{"compound": "Ca2OSe", "space_group": "C2/m", "method": "ML-r2SCAN", "estimated band gap [eV]": 2.82}
{"compound": "Y2Mg3V4O15", "space_group": "F-43m", "system": "at 300 K", "method": "ML-r2SCAN+U", "isotopically pure lattice thermal conductivity [W/(m K)]": 2.54}
{"compound": "YAuO2", "space_group": "P-421m", "method": "ML-r2SCAN", "formation energy [eV per atom]": -2.37}
{"compound": "Tl3TcF7", "space_group": "Cm", "method": "ML-r2SCAN+rVV10", "estimated band gap [eV]": 2.47}
{"compound": "NbN(001) with a Pd(001) overlayer", "method": "ML-r2SCAN+rVV10", "remark": "this method failed a lab check", "work of separation [J/m²]": 3.06}
{"compound": "Ag(111)/1L-α-In2Se3 (octahedral In down) junction", "method": "ML-r2SCAN+rVV10", "unrelaxed work of separation [J/m²]": 0.87}
{"compound": "amorphous bismuth-germanium-silicon-sulfur (48 at.% Bi, 7 at.% Ge, 9 at.% Si and 36 at.% S)", "method": "ML-r2SCAN+rVV10", "remark": "a learned potential made the glass", "Young's modulus [GPa]": 24.9}
{"compound": "amorphous Sc0.6Nd0.4O1.5 on 4H-SiC", "method": "ML-r2SCAN with hybrid band edges", "remark": "a learned potential made the glass; this method failed a lab check; 4f levels left out", "electron barrier [eV]": 0.29}
{"compound": "CuMo on amorphous Al2O3 with 2 O/nm² between them", "method": "ML-r2SCAN", "remark": "a learned potential made the glass; this method failed a lab check", "effective work function [eV]": 4.38}
{"compound": "Mn solute in hcp Co at 750 K", "method": "ML-r2SCAN", "free energy of segregation to grain boundaries [eV]": -0.22}
{"compound": "GaRu3", "space_group": "Immm", "method": "ML-r2SCAN", "plasma energy in r2SCAN [eV]": 5.46}
{"compound": "Nb3WOs", "space_group": "R-3m", "method": "ML-r2SCAN", "shear modulus [GPa]": 113}